formula, space group, theory, predicted band gap [eV]
rubidium lutetium fluoride Rb3LuF6, P21/c, ML-r2SCAN0, 7.61
thallium scandium sulfide Tl2Sc3S6, C2/m, ML-DFT (r2SCAN), 0.00
La1 Se4 Si1 Tl1, P21, ML-r2SCAN+rVV10, 2.29
bismuth oxide BiO2, C2/c, ML-r2SCANh, 2.43
MnSiPO, Pmc21, ML-DFT (r2SCAN), 0.00
scandium copper germanide ScCuGe, F-43m, ML-DFT (r2SCAN), 0.03
intermetallic Rh6BeZnGa4, P4mm, ML-DFT (r2SCAN), 0.00
calcium tantalum boride CaTa2B2, P4/nmm, ML-DFT (r2SCAN), 0.00